Machine-learning estimates, not calculations

Within ML-predicted HSE06, a complex of Ba at a Mg site and Ti on the Mg site in MgO [Fm-3m] is found to have a neutral-state association energy of 0.19 eV.

Within ML-estimated HSE06, O on P's site next to W on Ga's site in zinc-blende GaP [F-43m] is found to have a binding energy (Fermi level at the valence band's top) of -0.33 eV.

Within estimated HSE06, a single H interstitial in the first coordination shell of the C-on-Y substitution in bixbyite Y2O3 is found to have a binding energy, neutral complex from neutral partners of 5 eV.

Within ML-estimated HSE06, P on Si's site next to interstitial Fe in beta-Si3N4 [P63/m] is found to have a binding energy (positive if they attract) (P_Si(0) + Fe_i(0) → P_Si–Fe_i(0)) of 1.93 eV.

Lu occupying one Hf site and C occupying one O site on neighbouring sites in ferroelectric orthorhombic HfO2 was studied in estimated HSE06, where its binding energy for all-neutral constituents equals 2.88 eV.

Within ML-HSE06, F on Si's site next to Ga on Si's site in 4H-SiC is found to have a complex binding energy with E_F at the conduction band's bottom of 0 eV.

Within surrogate HSE06, Se at a site normally held by Te with interstitial Mn as its nearest neighbour in zinc-blende ZnTe is found to have a charge-conserving binding energy for Se_Te(0) + Mn_i(+2) → Se_Te–Mn_i(+2) of 0.17 eV.

A nearest-neighbor pair of a silicon interstitial and phosphorus on the silicon site in c-Si was studied in ML-HSE06, where its binding energy of the pair in charge state 0 equals 1.2 eV.

A complex of an As_Si substitution and interstitial potassium in alpha-quartz SiO2 was studied in surrogate HSE06, where its pair binding energy (As_Si(-1) + K_i(-1) → As_Si–K_i(-2)) equals 0.68 eV.

A V_N vacancy beside I in place of one N atom in wurtzite AlN was studied in estimated HSE06, where its charge-conserving binding energy for I_N(0) + v_N(0) → I_N–v_N(0) equals 2.27 eV.

A complex of the La vacancy and a vacant La site at nearest-neighbour separation in rhombohedral LaAlO3 [R-3c] was studied in ML-HSE06, where its energy gain upon v_La(0) + v_La(0) → v_La–v_La(0) equals 1.4 eV.

Within surrogate HSE06, Al at an In site paired with the Ga vacancy in CuAu-I ordered InGaAs2 [P-4m2] (an ordered alloy) is found to have a binding energy of the pair in charge state -1 of 0.04 eV.